Neither calculated nor measured, every value below is a machine-learned model's estimate of what the named method would find. Some random noise has been added.

Within surrogate HSE06 hybrid DFT, the association energy (neutral pair from neutral constituents, energy cost of separating the pair) for the Au-Ba pair (Au_Ge–Ba_Si) in zinc-blende Si₀.₅Ge₀.₅ (ordered arrangement of the alloy atoms) comes to 1.8 eV.
Method: surrogate HSE06 hybrid DFT; property: total binding energy (fully separated minus clustered, neutral charge states throughout); structure: the Ga3TeV cluster in elemental silicon-I; value: about 6.78 eV.
With surrogate HSE06 hybrid DFT, the trap binding energy (last interstitial only, all species neutral, positive if trapped) for the Cl_i defect added to the vacancy-centred N3V cluster in diamond-cubic germanium (Fd-3m) is about 4.3 eV.
Next is substitutional Zn paired with an interstitial Co atom (Zn_{Ge}–Co_{i}) in diamond-cubic Ge (#227), where surrogate HSE06 hybrid DFT puts the binding energy (positive if they attract) (between neutral defects) at 1.05 eV.
Surrogate HSE06 hybrid DFT complex binding energy (neutral pair from neutral constituents, positive if bound) for Ru on Ge's site next to interstitial Ni in zinc-blende SiGe (F-43m, an ordered alloy): about 1.15 eV.
Result for the molybdenum-barium pair (Mo_i–Ba_Si) in diamond cubic elemental silicon (Fd-3m), surrogate HSE06 hybrid DFT level, binding energy (positive if they attract) (between neutral defects): 2.42 eV.
According to surrogate HSE06 hybrid DFT, the Eb for neutral pair from neutral constituents (isolated defects minus complex) for a hafnium interstitial defect adjacent to a vanadium interstitial defect in zinc-blende Si0.5Ge0.5 (F-43m, an ordered alloy) equals 1.4 eV.
The value we adopt for the surrogate HSE06 hybrid DFT pair binding energy for neutral defects (positive = bound) of the Ti–Cu complex (Ti_Si–Cu_Si) in Si (silicon) is 1.1 eV.
The Eb (neutral defects, positive means attraction) that surrogate HSE06 hybrid DFT assigns to an interstitial Co atom paired with an interstitial F atom in zinc blende Si₀.₅Ge₀.₅ (F4̄3m, cubic, chemically ordered alloy) is 0.8 eV.
With the surrogate HSE06 hybrid DFT functional, the binding energy (neutral defects, > 0 is attractive) for the Nbᵢ–Pd_Si pair in zinc blende SiGe (#216, ordered mixed crystal) works out to 1.89 eV.
